Pm-3m SmRh(110) on Pna21 ZnSiN2(010) | ML-r2SCAN+rVV10 with HSE06 band edges (remark: this method failed a lab check; 4f levels left out) | electron injection barrier 2.30 eV
amorphous Te₅₅Sb₃₄As₁₁ | ML-r2SCAN+D3 (remark: a learned potential made the glass) | E_form 0.02 eV atom⁻¹
BOBr (Pnma) | ML-r2SCAN | hole eff. mass 2.10 m₀
Zn₃GeO₅ (P4/ncc), vacant oxygen site | ML-r2SCAN with HSE06 band edges (remark: further charges may be stable) | (1+/0) CTL above the VBM 2.61 eV
GaVO₄ (C222₁), neutral vacant vanadium site, V-rich growth conditions | ML-r2SCAN | E_f 12.43 eV
amorphous Ta₂O₅-In₂O₃-GeO₂ (molar ratio 44.4:40.7:14.8) | ML-r2SCAN (remark: a learned potential made the glass) | static relative permittivity εr 16.8
CsNa2AuS2 (Pnnm) | ML-r2SCAN and r2SCAN+rVV10 | optical permittivity ε_opt 3.86
CaNi₃O₄ (Pm3̄m) | ML-r2SCAN | optical permittivity ε_opt 6.15
ordered Sc₀.₂₅Ga₀.₇₅N (Cm), interstitial fluorine atom | an ML model of the study of a defect (r2SCAN, against HSE06's band edges) (remark: further charges may be stable) | defect formation energy (DFE) with EF at the center of the band gap, under defect-favoring growth conditions 2.88 eV
Zr₅Al₂SiN (C2/m) | ML-PBEsol | intrinsic resistivity at 300 K 123 μΩ cm
Rh₂Ge/Si(111) interface | ML-r2SCAN with HSE06 band edges (remark: this method failed a lab check) | electron injection barrier 0.64 eV
Ba2PuPbS6 (P1), S vacancy | ML-HSE06 (remark: further charges may be stable) | (1+/0) CTL above the VBM 0.98 eV
amorphous Te₆₀Ge₂₂Sb₁₈ | ML-r2SCAN+rVV10 (remark: a learned potential made the glass) | modulus of elasticity in tension 22.8 GPa
Fddd TiSi2(111) on Fm-3m Cs2SnCl6(100) | ML-r2SCAN+rVV10 with HSE06 band edges (remark: this method failed a lab check) | electron injection barrier 1.29 eV
Cr2OF3 (Pn-3m) | ML-r2SCAN+rVV10 | formation energy -2.65 eV atom⁻¹
amorphous Al57Zr23Ta20 oxide | ML-r2SCAN with HSE06's shift (remark: a learned potential made the glass; this method failed a lab check) | estimated optical band gap (Tauc) 5.06 eV